ML estimates (not simulated directly):

With ML-HSEsol, we obtain for cubic K₆MgCl₈ (space group #225) a calculated density of 1.9 g/cm³.
With ML-r²SCAN, we obtain for ScVCu4Al2 (space group I41/amd) a calculated density of 6.1 g/cm³.